Values estimated by a neural network for real and hypothetical materials (not simulated directly).

[ML-r2SCAN+rVV10] Ta2TiB2 (010) [Immm]: WF = 4.20 eV
[ML-r2SCAN+rVV10 with HSE06 band edges] monolayer arsenene on 1T-TaSe2 (remark: this method failed a lab check): Schottky barrier height for electrons = 1.26 eV
[ML-r2SCAN] EuNaPO4 [Cmcm], at 300 kelvin: isotopically pure κph = 2.26 W/(m·K)
[ML-r2SCAN] KBGeSeTe3 [R-3], (0001) surface: specific surface energy = 0.08 J m⁻²
[ML-r2SCAN with HSE06 band edges] Ir2P on AlGaSb2(110) (remark: this method failed a lab check): Schottky barrier height for electrons = 0.42 eV
[ML-HSE06] AgYHgO3 [Cmcm], Ag antisite on the Hg site (Ag_Hg) (remark: further charges may be stable): (0/-1) thermodynamic transition level above the valence band edge = 0.93 eV
[ML-r2SCAN] InPt on a-SiO2 (remark: a learned potential made the glass): rigid work of separation = 0.17 J m⁻²
[ML-r2SCAN] MgSr2Si2O7 [P-42_1m], at 300 kelvin: isotopically pure κph = 2.84 W/(m·K)
[ML-HSE06] CaAl2O4 [P21/c], C on O's site (remark: further charges may be stable): (0/-1) thermodynamic transition level above the valence band edge = 4.00 eV
[ML-r2SCAN+rVV10 with HSE06 band edges] BiNaTeSe [F-43m], Na antisite on the Bi site (Na_Bi) (remark: further charges may be stable): (0/-1) thermodynamic transition level above the valence band edge = 0.11 eV
[an ML model of the study of a defect (r2SCAN+rVV10, against HSE06's band edges)] InGeSe3 [P-31m], Mg interstitial (Mg_i) (remark: further charges may be stable): mid-gap defect formation energy in the most favourable chemical-potential limit = 0.16 eV
[ML-r2SCAN] V4Sr5O15 (0001) [P-3c1]: E_vac − E_VBM = 5.29 eV
[ML-r2SCAN+rVV10] Sc4As2S3 [Immm]: enthalpy of formation = -1.93 eV/atom
[ML-r2SCAN] Nd2BaS4 [Pnma]: hole effective mass mp* = 1.18 mₑ
[ML-r2SCAN+rVV10 with HSE06 band edges] tetragonal YSi2(103) contact to AgGaSe2(101) (remark: this method failed a lab check): Schottky barrier height for electrons = 0.32 eV
[ML-r2SCAN+rVV10 with HSE06 band edges] NdSF(001)/CuGaS2(110) heterojunction, lattice match 2 (remark: 4f levels left out): VBM of NdSF relative to CuGaS2 = -1.35 eV
[ML-HSE06] CaRu2S6 [P-31m]: high-frequency dielectric constant ε∞ = 10.6
[ML-r2SCAN with HSE06 band edges] In5Mg5Na2Rb3As10 [P2_1], La incorporated on the Mg sublattice (La_Mg) (remark: further charges may be stable): (+1/0) thermodynamic transition level above the valence band edge = 1.19 eV
[ML-r2SCAN+rVV10 with HSE06 band edges] La2Hf2O7(110)/PtS(101) heterojunction: VBM of La2Hf2O7 relative to PtS = -2.04 eV
[ML-r2SCAN, quasi-harmonic to first order] Sc2Si [I4/mcm]: mean linear thermal expansion coefficient at 300 K from r2SCAN = 10.0 10⁻⁶/K
[ML-r2SCAN] Co3Rh on a-Al2O3 (remark: a learned potential made the glass): rigid work of separation = 1.60 J m⁻²
[ML-r2SCAN+rVV10 with HSE06 band edges] NaTaO3(120) covered by Tl(0001): Schottky barrier height for electrons = -0.12 eV
[ML-r2SCAN+U] Cr2Al4O9 [P-3c1], at 300 kelvin: isotopically pure κph = 25.9 W/(m·K)
[ML-r2SCAN] Sn3AsO4F3 [R3], interchange of one F atom and one O atom, charge: 0: antisite pair formation energy (nearby sites) = 1.20 eV